Properties predicted by machine learning:

ML-r²SCAN+rVV10 predicts that a neutral Se monovacancy in Zn3MgSe4 (I-42m) (μ_Se at the Se-rich limit) has a defect formation energy of 4.02 eV.

ML-r2SCAN predicts that ZnNiZr6 (Pm-3) has a bulk modulus of 104 GPa.